Estimated by a model fitted to DFT

- HfO2 in Pca21, Si on Hf's site next to interstitial Na: ML-predicted DFT-HSE06 (remark: shallow levels aren't counted) (+1/−1) defect level above the top of the valence band 4.87 eV
- 4H-SiC, (Cl_i + F_i) complex: ML-predicted DFT-HSE06 complex binding energy (energy released on pairing) for Cl_i• + F_i′ → (Cl_i-F_i)× 1.23 eV